- interface of Hg0.3125Mg0.6875S0.0625Se0.9375 with In0.875Ga0.125As0.3125P0.6875, (001) orientation, at the in-plane lattice constant of Zn0.875Cd0.125Se: ML-HSE06 + SOC estimated bandgap of In0.875Ga0.125As0.3125P0.6875 1.08 eV
- Sc7VNi16MoP7 (R-3m), neutral P vacancy (Vac(P)), phosphorus-rich environment: ML-r2SCAN meta-GGA change in total magnetization 0.01 Bohr magnetons